{"compound": "Zr₂BaLiF₁₁", "space_group": "I4/m, #87", "system": "calculated at 300 K", "method": "ML-r²SCAN", "constant-volume heat capacity [MJ/(m³ K)]": 2.70}